Surrogate-model predictions

Within ML-estimated r2SCAN+rVV10, a film of tetragonal CoGa3(001) on cubic zinc diselenide (110) (remark: this method failed a lab check: work of separation) is found to have a work of separation of 1.92 J/m².
Within ML-estimated r2SCAN+rVV10, a film of hexagonal lanthanum(0001) on hexagonal potassium phosphide (0001) (remark: this method failed a lab check: work of separation) is found to have a work of separation of 0.56 J/m².
Within ML-estimated r2SCAN+rVV10, a film of hexagonal zirconium(10-10) on trigonal silver subfluoride (01-11) is found to have a work of separation of 3.54 J/m².
the rutile-type ruthenium dioxide (100)/barium(110) interface was studied in ML-estimated r2SCAN+rVV10 (remark: this method has passed no lab check, and failed one on pairs that react), where its work of separation equals 3.25 J/m².
I4/m Zr5Te4(100) on I-43d Bi4Ge3O12(110) was studied in ML-estimated r2SCAN+rVV10 (remark: this method failed a lab check: work of separation), where its work of separation equals 1.04 J/m².
Within ML-estimated r2SCAN+rVV10, I4/mmm MoSi2(001) on P-1 HfZrO4(001) [baddeleyite (001)] (remark: this method failed a lab check: work of separation) is found to have a work of separation of 1.77 J/m².
Within ML-estimated r2SCAN+rVV10, a film of α-Pt2Si(100) on trigonal SrZn2P2(10-11) (remark: this method failed a lab check: work of separation) is found to have a work of separation of 1.53 J/m².
Within ML-estimated r2SCAN+rVV10, P63/mmc Zn(0001) on Pnma Ni2Si(101) is found to have a work of separation of 2.51 J/m².
a film of tetragonal zirconium monosulfide (001) on orthorhombic osmium diphosphide (010) was studied in ML-estimated r2SCAN+rVV10 (remark: this method failed a lab check: work of separation), where its work of separation equals 1.29 J/m².
Within ML-estimated r2SCAN+rVV10, the hafnium oxide (001) (tetragonal zirconia type)/CuPd(110) interface (remark: this method failed a lab check: a work of adhesion's change between two substrates) is found to have a work of separation of 1.21 J/m².
Within ML-estimated r2SCAN+rVV10, a film of rhombohedral sodium yttrium sulfide (10-14) on PbFCl-type neodymium oxychloride (001) is found to have a work of separation of 0.7 J/m².
Within ML-estimated r2SCAN+rVV10, a film of C15 YRh2(100) on cubic ZrRu(100) is found to have a work of separation of 4.42 J/m².
a film of cubic ruthenium aluminide (100) on cubic LaRu2(110) was studied in ML-estimated r2SCAN+rVV10, where its work of separation equals 4.95 J/m².
a film of tetragonal CuAu(001) on tetragonal zinc fluoride (101) was studied in ML-estimated r2SCAN+rVV10 (remark: this method failed a lab check: work of separation), where its work of separation equals 1 J/m².
Within ML-estimated r2SCAN+rVV10, Fm-3m NdTe(100) on Fm-3m Co(110) is found to have a work of separation of 2.18 J/m².
Within ML-estimated r2SCAN+rVV10, a film of fcc lead(111) on tetragonal dinickel boride (110) is found to have a work of separation of 2.81 J/m².